Approximate values: calculated results with some random noise added.

The approximate HSE06 prediction for the binding energy (positive if they attract) (between neutral defects) of a Si(Sc)-Vac(Sc) pair in cubic scandium oxide (Ia3̄) is about 4.79 eV.
Approximate r²SCAN+rVV10 predicts the unrelaxed work of separation for monolayer MoS2 on Cu(110) to be about 0.79 J/m².
Here the shift of the electron barrier for Ga-doped a-Ti₀.₃₃(Si,Ge)0.67/Si₀.₅Ge₀.₅ contact sample 4 (dopant on Si site 2, plane 3, coordination: 1 Ge + 3 Si) is given by approximate HSE06 (VASP, unrelaxed) as about 0.6 eV.
Note on a Ga(Al)-Si(Al) pair in alpha-alumina (R3̄c): binding energy (positive if they attract) (between neutral defects) with approximate HSE06 is 0.9 eV.
Method: approximate HSE06; property: migration barrier (along [1 0 1]); structure: Coᵢ diffusion in monoclinic hafnium oxide (P2₁/c, q=+2, unpaired electrons: 1) (remark: If the spin changes on the way, to 3 unpaired electrons, the barrier in r2SCAN could be as low as 3.10 eV; If the spin changes on the way, to 3 unpaired electrons, the barrier in HSE06 could be as low as 2.89 eV); value: 3.05 eV.
At the approximate r²SCAN+rVV10 with HSE06 band edges level, the valence offset (film less substrate) for a tetragonal PbTiO₃(100)/tetragonal ZrO₂(001) junction is 2.25 eV.
For a B(C)-S(C) pair in 4H-silicon carbide (P6₃mc), we find the approximate HSE06 binding energy (positive if they attract) (Fermi level at the valence band's top) to be 0.06 eV.
In the case of Mg migration by the vacancy mechanism in Ag (Fm-3m, fcc, on Ag's site, paired with a vacancy of Ag), the vacancy formation energy from approximate r²SCAN is about 0.9 eV.
Within the approximate r²SCAN approximation, the migration barrier (within the (0 0 1) plane) for Ge migration by the interstitial mechanism in SnO (P4/nmm, tetragonal, charge +2) takes the value 0.68 eV.
The short answer is that the approximate HSE06 binding energy (positive if they attract) (C_Al(+2) + Y_Al(0) → C_Al–Y_Al(+2)) for a C(Al)-Y(Al) pair in alpha-alumina (R3̄c) is about 0.95 eV.
The short answer is that the approximate r²SCAN segregation energy (from the interior of Ge) for Na as an interstitial at the interface of GaAs on Ge(001) (0.78×10¹⁴ per cm²) is about 0.03 eV.
The entry for monolayer GeS contacted by Sn(100) records the approximate r²SCAN+rVV10 unrelaxed work of separation as 1.17 J/m².
If you need the transition level above valence band (0/-2) for a Mg(Hf)-Ti(Hf) pair in baddeleyite-type hafnium oxide, approximate r²SCAN gives about 0.54 eV.
For a Ge(Si)-Oᵢ pair in β-silicon nitride (P6₃/m), approximate HSE06 gives the binding energy (positive if they attract) (between neutral defects) as about -0.89 eV.
Next is a triclinic HfZrO₄(001) [baddeleyite (001)]/LaBO₃(101) junction, where approximate r²SCAN+rVV10 with HSE06 band edges puts the conduction offset (film less substrate) at about -1.2 eV.
What does approximate r²SCAN give for the transition level above valence band (-1/-3) of an Al(Zr)-Ca(Zr) pair in monoclinic zirconia (remark: the host may rearrange around Al_Zr–Ca_Zr(-1))? 1.20 eV.
The table lists the approximate HSE06 binding energy (positive if they attract) (Fermi level at the valence band's top) for As on Si's site next to P on Ge's site in zinc-blende SiGe (F-43m, an ordered alloy) (remark: As_Si–P_Ge(+2) can rearrange into a lower defect; As_Si–P_Ge can rearrange into a lower defect) as about -0.84 eV.
The approximate HSE06 functional places the binding energy (positive if they attract) (between neutral defects) for a Ca(Y)-Ca(Y) pair in C-type yttrium oxide at about 1.39 eV.
